Approximate values: calculated results with some random noise added.

Within the approximate r2SCAN (VASP, on a learned potential's structure, cutoff ev: 450, mesh ang: 32, semicore: True) approximation, the grain boundary segregation energy per defect for a (11-21) GB in Ru with O inserted in interstice 1 takes the value about -1.19 eV.
Property: grain boundary segregation energy per defect; system: the Cu Σ3(112) grain boundary with S substituted at the loose site (2× supercell); approximate r2SCAN (Ansatz, on a learned potential's structure, mesh ang: 24) value: about -0.47 eV.
We consider a (10-11) Ru grain boundary containing one O atom in each of interstitial voids 1 and 2, for which the approximate r2SCAN (VASP, on a learned potential's structure, cutoff ev: 450, grain ang: 14, mesh ang: 32, relaxed ang: 9, semicore: True) grain boundary segregation energy per defect is -1.79 eV.
[approximate DFT (r2SCAN)] The grain boundary segregation energy per defect for the Cl-doped Rh Σ11(113) grain boundary (substitution at the loose site) is -1.46 eV.
The approximate DFT (r2SCAN) data give the grain boundary segregation energy per defect for a Σ17(530) grain boundary in Mo with C in hole 1 as about -2.39 eV.
For a Σ11(113) grain boundary in rhodium with phosphorus occupying interstitial position 1, the grain boundary segregation energy per defect at the approximate HSE06 (Ansatz, on a learned potential's structure, coarse mesh) level of theory is about -0.76 eV.
Approximate r2SCAN (Ansatz, on a learned potential's structure, mesh ang: 24) | the sulfur-substituted Σ5(210) grain boundary in iridium (roomy site) | grain boundary segregation energy per defect | -2.02 eV
Next is the Σ3(112) GB of W with B_i at site 1 and Si_W at the tight site (2× cell), where approximate DFT (r2SCAN) puts the grain boundary segregation energy per defect at about -0.9 eV.
